Machine-learning estimates, not calculations

film of cubic calcium(110) on hexagonal osmium(10-10) / ML-r2SCAN+rVV10 / work of separation W_sep: 2.92 J m-2
film of rhombohedral PtCoO2(11-20) on orthorhombic Pt2Ge3(100) / ML-r2SCAN+rVV10 / work of separation W_sep: 2.57 J m-2
I4/mmm Sr4P2O(101) on P21/c ZrO2(110) / ML-r2SCAN+rVV10 / work of separation W_sep: 1.48 J m-2
Fd-3m ZnRh2O4(100) on Pm-3m RbGeI3(100) / ML-r2SCAN+rVV10 / work of separation W_sep: 0.93 J m-2
film of tetragonal CoPt(101) on trigonal SrMg2As2(10-11) / ML-r2SCAN+rVV10 (remark: this method failed a lab check: work of separation) / work of separation W_sep: 1.42 J m-2
film of cubic lead fluoride (110) on orthorhombic strontium pyroniobate (010) / ML-r2SCAN+rVV10 / work of separation W_sep: 0.99 J m-2
P63/mmc Ta3AlC2(0001) on R-3m AgScO2(0001) / ML-r2SCAN+rVV10 (remark: this method failed a lab check: work of separation) / work of separation W_sep: 2.53 J m-2
film of trigonal Co2AlSi2(11-20) on tetragonal Ti5Si4(101) / ML-r2SCAN+rVV10 / work of separation W_sep: 3.25 J m-2
film of orthorhombic zirconium monosilicide (111) on monoclinic tantalum trisulfide (10-2) / ML-r2SCAN+rVV10 / work of separation W_sep: 1.13 J m-2
P6/mmm AlB2(0001) on P63mc MgTe(11-20) / ML-r2SCAN+rVV10 (remark: this method failed a lab check: work of separation) / work of separation W_sep: 0.47 J m-2
P63/mmc AuSn(10-11) on Cmcm CaSO4(100) / ML-r2SCAN+rVV10 (remark: this method failed a lab check: work of separation) / work of separation W_sep: 0.35 J m-2
film of monoclinic tricalcium tungstate (10-1) on cubic magnesium ditelluride (110) / ML-r2SCAN+rVV10 / work of separation W_sep: 0.91 J m-2
film of trigonal nickel ditelluride (0001) on hexagonal LaCu2(0001) / ML-r2SCAN+rVV10 / work of separation W_sep: 1.76 J m-2
Cu3Au(111) in contact with zinc oxide (11−20) (wurtzite type) / ML-r2SCAN+rVV10 (remark: this method failed a lab check: a work of adhesion's change between two substrates) / work of separation W_sep: 1.33 J m-2
Fm-3m Co2FeAl(110) on Pnma CaTiO3(100) / ML-r2SCAN+rVV10 (remark: this method failed a lab check: work of separation) / work of separation W_sep: 1.44 J m-2
film of cubic cesium tellurium chloride (100) on monoclinic aluminum niobate (20-1) / ML-r2SCAN+rVV10 / work of separation W_sep: 0.21 J m-2
film of cubic dysprosium dihydride (110) on tetragonal Hf5Te4(110) / ML-r2SCAN+rVV10 / work of separation W_sep: 1.24 J m-2
film of cubic lithium(100) on cubic LaRh2(110) / ML-r2SCAN+rVV10 / work of separation W_sep: 2.06 J m-2
film of rhombohedral PtCoO2(0001) on tetragonal protactinium(110) / ML-r2SCAN+rVV10 / work of separation W_sep: 7.15 J m-2
film of rhombohedral arsenic(0001) on cubic thallium bromide (100) / ML-r2SCAN+rVV10 (remark: this method failed a lab check: work of separation) / work of separation W_sep: 0.22 J m-2
film of orthorhombic SrNbO3(100) on cubic nickel monoaluminide (110) / ML-r2SCAN+rVV10 / work of separation W_sep: 2.2 J m-2
film of tetragonal barium peroxide (001) on tetragonal copper aluminum ditelluride (001) / ML-r2SCAN+rVV10 / work of separation W_sep: 0.48 J m-2
film of orthorhombic strontium pyrotantalate (010) on cubic potassium hexachlorostannate (110) / ML-r2SCAN+rVV10 / work of separation W_sep: 0.21 J m-2
P4/mcc TaTe4(100) on I-42d AgAlTe2(101) / ML-r2SCAN+rVV10 (remark: this method failed a lab check: work of separation) / work of separation W_sep: 0.28 J m-2
zirconium(0001) in contact with lithium aluminate (100) (γ-LiAlO2 type) / ML-r2SCAN+rVV10 (remark: this method failed a lab check: a work of adhesion's change between two substrates) / work of separation W_sep: 0.95 J m-2
film of hexagonal ThIr5(11-21) on rhombohedral nickel carbide (01-12) / ML-r2SCAN+rVV10 / work of separation W_sep: 4.6 J m-2
film of rhombohedral AgScO2(01-12) on rhombohedral RbTmS2(10-11) / ML-r2SCAN+rVV10 / work of separation W_sep: 0.69 J m-2
film of orthorhombic SrCaSi(001) on orthorhombic AlGaN2(100) [wurtzite (11-20)] / ML-r2SCAN+rVV10 / work of separation W_sep: 1.33 J m-2
film of tetragonal niobium phosphide (001) on orthorhombic AgCd2GaS4(100) / ML-r2SCAN+rVV10 (remark: this method failed a lab check: work of separation) / work of separation W_sep: 2.54 J m-2
film of cubic cadmium sulfide (110) on orthorhombic silver(III) oxide (110) / ML-r2SCAN+rVV10 / work of separation W_sep: 1.97 J m-2
film of orthorhombic Pd7Se4(010) on cubic magnesium sulfide (100) / ML-r2SCAN+rVV10 (remark: this method failed a lab check: work of separation) / work of separation W_sep: 0.87 J m-2
film of tetragonal hafnium oxide (001) on orthorhombic gadolinium aluminate (100) / ML-r2SCAN+rVV10 / work of separation W_sep: 2.23 J m-2